Machine-learning estimates, not calculations

Calculations on the PdCu<sub>3</sub>(100)/Mg(10-11) interface with estimated r2SCAN+rVV10 yield a work of separation W<sub>sep</sub> of 2.82 J/m². Calculations on the Rh(100)/AlInN<sub>2</sub>(010) [wurtzite (10-10)] interface with estimated r2SCAN+rVV10 (remark: this method failed a lab check: work of separation) yield a work of separation W<sub>sep</sub> of 3 J/m². Calculations on the Fe(110)/SnO<sub>2</sub>(110) interface with estimated r2SCAN+rVV10 (remark: this method failed a lab check: work of separation) yield a work of separation W<sub>sep</sub> of 2.21 J/m². Calculations on P63/mmc Ti3AlC2(0001) on P63/mmc MoTe2(0001) with estimated r2SCAN+rVV10 (remark: this method failed a lab check: work of separation) yield a work of separation W<sub>sep</sub> of 2.09 J/m². With estimated r2SCAN+rVV10, we obtain for the Ag(110)/LiZnP(110) interface (remark: this method failed a lab check: work of separation) a work of separation W<sub>sep</sub> of 1.4 J/m². With estimated r2SCAN+rVV10, we obtain for the interface between Rh(111) and TaN-ended TaN(10−11) (tungsten carbide type) (remark: this method has passed no lab check, and failed one on pairs that react) a work of separation W<sub>sep</sub> of 4.06 J/m². Calculations on the NiSi(111)/Au(110) interface with estimated r2SCAN+rVV10 yield a work of separation W<sub>sep</sub> of 2.66 J/m². With estimated r2SCAN+rVV10, we obtain for the SrHfO<sub>3</sub>(001)/SiO<sub>2</sub>(100) (I-42d) interface a work of separation W<sub>sep</sub> of 2.17 J/m². Calculations on the NbSb<sub>2</sub>(001)/Ag(110) interface with estimated r2SCAN+rVV10 yield a work of separation W<sub>sep</sub> of 1.89 J/m². Calculations on the TiW(111) [bcc (111)]/CaF<sub>2</sub>(110) interface with estimated r2SCAN+rVV10 (remark: this method failed a lab check: work of separation) yield a work of separation W<sub>sep</sub> of 1.33 J/m². With estimated r2SCAN+rVV10, we obtain for the Nb<sub>4</sub>N<sub>5</sub>(100)/TaNi<sub>2</sub>(001) interface a work of separation W<sub>sep</sub> of 3.15 J/m². With estimated r2SCAN+rVV10, we obtain for the YbIn(100)/TiRu(111) interface a work of separation W<sub>sep</sub> of 3.68 J/m². Calculations on the Ti<sub>3</sub>O(0001)/SrCaGe(100) interface with estimated r2SCAN+rVV10 (remark: this method failed a lab check: work of separation) yield a work of separation W<sub>sep</sub> of 1.42 J/m². Calculations on the Y<sub>2</sub>Ge<sub>2</sub>O<sub>7</sub>(001)/Na<sub>2</sub>HgO<sub>2</sub>(001) interface with estimated r2SCAN+rVV10 yield a work of separation W<sub>sep</sub> of 0.88 J/m². With estimated r2SCAN+rVV10, we obtain for Fd-3m ZrMo2(100) on Pnma GeSe(100) (remark: this method failed a lab check: work of separation) a work of separation W<sub>sep</sub> of 3.1 J/m². With estimated r2SCAN+rVV10, we obtain for the Ga(111)/Sr<sub>2</sub>GeSe<sub>4</sub>(100) interface (remark: this method failed a lab check: work of separation) a work of separation W<sub>sep</sub> of 0.64 J/m².